Surrogate-model predictions for real and hypothetical materials (not simulated directly)

With ML-HSE06, we obtain for amorphous gallium-germanium-selenium-sulfur (8 at.% Ga, 33 at.% Ge, 9 at.% Se and 50 at.% S) (remark: a learned potential made the glass) a predicted gap without tail states of 2.54 eV.
With ML-r2SCAN+rVV10 with HSE06 band edges, we obtain for gadolinium orthogallate (001) (Pnma) with a Ba₂ZnN₂(101) (I4/mmm) overlayer (remark: 4f levels left out) a valence offset (film less substrate) of 3.11 eV.
With ML-r²SCAN, we obtain for K2CuVSe2S2 (space group C2) (remark: without LO-TO splitting) a top optical phonon of 467 cm⁻¹.
With ML-r2SCAN+rVV10 with HSE06 band edges, we obtain for indium oxide (110) (bixbyite type) with a potassium(110) overlayer an electron barrier of -0.56 eV.
With ML-r²SCAN, we obtain for Tl in W at 450 K a free energy of segregation to grain boundaries of -1.90 eV.
With ML-r²SCAN, we obtain for the (01-11) surface of Ag2Al3 (space group P-3m1) a work function of 4.26 eV.
With an ML model of a dielectric-dependent hybrid with spin–orbit coupling, we obtain for the potassium tantalate/K₀.₅Ag₀.₅Nb₀.₇₅Sb₀.₂₅O₃ heterojunction, strained to SrTiO₃ (001) (remark: this method failed a lab check) an electron barrier from the first layer into the second of -0.52 eV.
Calculations on triclinic Hf(SO₃)₂ (space group P1) with ML-r2SCAN+rVV10 (remark: without LO-TO splitting) yield a top optical phonon of 1126 cm⁻¹.